# Machine-learning estimates (not first-principles results)

| Crystal | Method | Unrelaxed work of adhesion [J m-2] |
|---|---|---|
| single-layer PtS2 on a Sb (0001) electrode | ML-r2SCAN+rVV10 | 0.26 |
| monolayer ZrSe3 on Pb(100) | ML-r2SCAN+rVV10 | 0.72 |
| single-layer InSe on an Os (0001) electrode | ML-r2SCAN+rVV10 | 2.15 |
| single-layer Bi2Te3 on a MoSi2 (110) electrode | ML-r2SCAN+rVV10 | 1.14 |
| single-layer MoS2 on a Mo (111) electrode | ML-r2SCAN+rVV10 | 2.12 |
| monolayer HfS2 on Rh(110) | ML-r2SCAN+rVV10 | 2.09 |
| monolayer phosphorene on TaS2 | ML-r2SCAN+rVV10 | 0.33 |
| single-layer PdS2 on a ZrSiTe electrode | ML-r2SCAN+rVV10 | 0.27 |